Learned estimates of DFT results for possibly hypothetical materials (not simulated directly).

formula, space group, system, theory, remark, result
CsNaTe, #129, "Hᵢ, in the growth limit that most favours this defect", ML-r2SCAN+rVV10 with HSE06 band edges, further charges may be stable, midgap formation energy 2.00 eV
silicon carbide, #156, "P_Si, in the growth limit that most favours this defect", ML-r2SCAN with HSE06 band edges, further charges may be stable, midgap formation energy -0.09 eV
Gd₂₁SiSb₇Ru₂O₄₉, #119, Fe_Sb, "an ML model of the study of a defect (r2SCAN, against HSE06's band edges)", further charges may be stable, defect formation enthalpy at mid-gap EF under the growth conditions most favourable to the defect 0.79 eV
SrBeS2, Pna21, "Sr vacancy, in the growth that favours it most", ML-r2SCAN with HSE06 band edges, further charges may be stable, midgap formation energy 0.00 eV
Cd7ZnTe8, F-43m, "La on Cd's site, in the growth that favours it most", ML-r2SCAN+rVV10 with HSE06 band edges, further charges may be stable, midgap formation energy 1.25 eV
ordered In₀.₅Ga₀.₅P, #115, Si_P, "an ML model of the study of a defect (r2SCAN, against HSE06's band edges)", further charges may be stable, defect formation enthalpy at mid-gap EF under the growth conditions most favourable to the defect 0.84 eV
Ba₂TiS₄, #14, Hᵢ, "an ML model of the study of a defect (r2SCAN, against HSE06's band edges)", further charges may be stable, defect formation enthalpy at mid-gap EF under the growth conditions most favourable to the defect 1.33 eV
BABF, #190, "Si_Al, in the growth limit that most favours this defect", ML-r2SCAN with HSE06 band edges, further charges may be stable, midgap formation energy 0.24 eV